## chromium (Cr) (space group No. 229), dilute As dopant
ML-r2SCAN meta-GGA results
solution enthalpy referenced to the pure solute element: 0.46 eV